Output of a DFT surrogate for real and hypothetical materials (not first-principles results)

compound & symmetry & theory & result \\
\hline
Fe4CoNi3WO12 & P4_1 & ML-r2SCAN+U & m_h* 10 mₑ \\
K2As4O11 & C2/m & ML-r²SCAN & m_h* 5 mₑ \\
Rb2CsSbSe4 & I-42m & ML-r2SCAN+rVV10 & m_h* 2.3 mₑ \\
Na2Ni(PO4)F & Pnma & ML-r²SCAN & m_h* 5 mₑ \\
C12H20Cl2PdS2 & P-1 & ML-r2SCAN+rVV10 & m_h* 15 mₑ \\
PbBiFeZnO6 & Imm2 & ML-r2SCAN+U & m_h* 2.3 mₑ \\
B23H18In2N12 & P1 & ML-r2SCAN+rVV10 & m_h* 4 mₑ \\
Ho3NTe3 & P2_1/c & ML-r2SCAN+rVV10 & m_h* 0.4 mₑ \\
NaY(SeO4)2 & P-4n2 & ML-r²SCAN & m_h* 6 mₑ \\
HfZr3In2SbF23 & P-1 & ML-r²SCAN & m_h* 7 mₑ \\
BaPbSeBrF & P4/nmm & ML-r²SCAN & m_h* 0.5 mₑ \\
Mg5OS4 & I-4m2 & ML-r2SCAN, without spin-orbit coupling, averaged at 300 K, over all directions & ⟨m_h*⟩ 1.9 mₑ \\
Rb6HgTe4 & P6_3mc & ML-r2SCAN+rVV10 & m_h* 2.5 mₑ \\
C14H14BrNO4 & I-4 & ML-r2SCAN+rVV10 & m_h* 11 mₑ \\
LiHg2InTe4 & I-42m & ML-HSE06 + SOC & m_h* 0.5 mₑ \\
B11H7N5 & Cc & ML-r2SCAN+rVV10 & m_h* 6 mₑ \\
MgBe7Si8P16 & P-4 & ML-r2SCAN+rVV10 & m_h* 0.5 mₑ \\
BaAgP & P2_1/m & ML-r²SCAN & m_h* 0.29 mₑ \\
Na2BiSbSe4 & Imma & ML-r2SCAN+rVV10 & m_h* 0.7 mₑ \\
BeGe2P2 & P2 & ML-r2SCAN+rVV10 & m_h* 0.3 mₑ \\
Li2TlAlO4 & P-6c2 & ML-r2SCAN, without spin-orbit coupling, averaged at 300 K, over all directions & ⟨m_h*⟩ 2.5 mₑ \\
Zn2InOF5 & Cmmm & ML-r²SCAN & m_h* 2.4 mₑ \\
CH3EuO7Se & P4_1 & ML-r2SCAN+rVV10 & m_h* 13 mₑ \\
YInSe3 & P2_1/m & ML-r2SCAN+rVV10 & m_h* 1.0 mₑ \\